Estimates for ideal, clean interfaces

crystal, theory, interfacial work of separation [J/m^2]
Ti3AlN(110) deposited on copper dialuminide (110), ML-r²SCAN+rVV10, 3.75